Compound; Symmetry; Case; Functional; Result
Ba4Sr3Ge4Te5; Pm-3m; absolute temperature 300 K; ML-r²SCAN+rVV10; isotope-pure lattice thermal conductivity (LTC) 1.00 W/m-K
Ag8Ga7AlSe8S8; P1; -; ML-r2SCAN; Tr(κ_L)/3 of the isotopically pure material at room temperature (BTE, r2SCAN functional) 0.50 W/m-K
TlCuPaSe3; P-31m; absolute temperature 300 K; ML-r²SCAN+rVV10; isotope-pure lattice thermal conductivity (LTC) 0.92 W/m-K
Rb2Zn2Be2Hf3O11; Imma; at 300 K; ML-r2SCAN; isotope-pure lattice thermal conductivity (LTC) 3.3 W/m-K
CaSe; Fm-3m; temperature: 300; ML-r2SCAN; Tr(κ_L)/3 of the isotopically pure material at room temperature (BTE, r2SCAN functional) 20.5 W/m-K
NiGa2S4; Pm; -; ML-r²SCAN+rVV10; Tr(κ_L)/3 of the isotopically pure material at room temperature (BTE, r2SCAN functional) 12.6 W/m-K
CsInTe2; I4/mcm; -; ML-r²SCAN+rVV10; Tr(κ_L)/3 of the isotopically pure material at room temperature (BTE, r2SCAN functional) 1.40 W/m-K
Na3CaFe2(PO4)3; Cmcm; at 300 K; ML-r²SCAN+U; isotope-pure lattice thermal conductivity (LTC) 1.73 W/m-K
Mg6Zn3CdTe4As3P; P3m1; temperature: 300; ML-r2SCAN; Tr(κ_L)/3 of the isotopically pure material at room temperature (BTE, r2SCAN functional) 5.1 W/m-K
Cd3Gd7O13F; R3c; absolute temperature 300 K; ML-r2SCAN; isotope-pure lattice thermal conductivity (LTC) 2.78 W/m-K
PbMgSiO5; C2/c; absolute temperature 300 K; ML-r2SCAN; isotope-pure lattice thermal conductivity (LTC) 4.7 W/m-K
Ag2Sr2Ge5O13; P-1; temperature: 300; ML-r2SCAN; Tr(κ_L)/3 of the isotopically pure material at room temperature (BTE, r2SCAN functional) 0.86 W/m-K
ScTlZnTeO7; P312; temperature: 300; ML-r2SCAN; Tr(κ_L)/3 of the isotopically pure material at room temperature (BTE, r2SCAN functional) 4.4 W/m-K
Ba4MgSi2N6; Fddd; temperature: 300; ML-r²SCAN+rVV10; Tr(κ_L)/3 of the isotopically pure material at room temperature (BTE, r2SCAN functional) 3.08 W/m-K
clinopyroxene NaInGe2O6; -; absolute temperature 300 K; ML-r2SCAN; isotope-pure lattice thermal conductivity (LTC) 2.97 W/m-K
Si16BO14P; P-42m; -; ML-r2SCAN; Tr(κ_L)/3 of the isotopically pure material at room temperature (BTE, r2SCAN functional) 10.8 W/m-K
Si3Te3Se2; C2; temperature: 300; ML-r²SCAN+rVV10; Tr(κ_L)/3 of the isotopically pure material at room temperature (BTE, r2SCAN functional) 1.58 W/m-K
Ca2TeO5; P2_1/c; temperature: 300; ML-r2SCAN; Tr(κ_L)/3 of the isotopically pure material at room temperature (BTE, r2SCAN functional) 3.18 W/m-K
Li11ZrSb5; Cm; absolute temperature 300 K; ML-r2SCAN; isotope-pure lattice thermal conductivity (LTC) 1.52 W/m-K
Ca3SbBO3; P6_3/mmc; -; ML-r²SCAN+rVV10; Tr(κ_L)/3 of the isotopically pure material at room temperature (BTE, r2SCAN functional) 3.01 W/m-K
AlOF; P2_1/c; temperature: 300; ML-r2SCAN; Tr(κ_L)/3 of the isotopically pure material at room temperature (BTE, r2SCAN functional) 9.9 W/m-K
Ca2Ru2O7; P2_1; -; ML-r2SCAN; Tr(κ_L)/3 of the isotopically pure material at room temperature (BTE, r2SCAN functional) 3.20 W/m-K
Cu16Sb2Si7Se23; P1; temperature: 300; ML-r²SCAN+D4; Tr(κ_L)/3 of the isotopically pure material at room temperature (BTE, r2SCAN functional) 1.35 W/m-K
Dy(OCs)2Cl; P2_1/m; absolute temperature 300 K; ML-r²SCAN+rVV10; isotope-pure lattice thermal conductivity (LTC) 1.07 W/m-K
SnNb2O6; C2/c; -; ML-r2SCAN; Tr(κ_L)/3 of the isotopically pure material at room temperature (BTE, r2SCAN functional) 2.59 W/m-K
Mg2ScPN4; Pmn21; at 300 K; ML-r2SCAN; isotope-pure lattice thermal conductivity (LTC) 29.0 W/m-K
Ba2CaTe3; P-3m1; absolute temperature 300 K; ML-r²SCAN+rVV10; isotope-pure lattice thermal conductivity (LTC) 4.2 W/m-K
RbNaIn2S4; P4/nbm; temperature: 300; ML-r²SCAN+rVV10; Tr(κ_L)/3 of the isotopically pure material at room temperature (BTE, r2SCAN functional) 1.59 W/m-K
ErCuMo7Se16; I-4m2; temperature: 300; ML-r²SCAN+rVV10; Tr(κ_L)/3 of the isotopically pure material at room temperature (BTE, r2SCAN functional) 4.3 W/m-K
Ag2GeSe2S; Cmc2_1; temperature: 300; ML-r2SCAN; Tr(κ_L)/3 of the isotopically pure material at room temperature (BTE, r2SCAN functional) 0.39 W/m-K
Rb8TeSe4S7; Cmc2_1; absolute temperature 300 K; ML-r²SCAN+rVV10; isotope-pure lattice thermal conductivity (LTC) 0.50 W/m-K
Ag4CaBr6; R-3c; absolute temperature 300 K; ML-r²SCAN+rVV10; isotope-pure lattice thermal conductivity (LTC) 0.300 W/m-K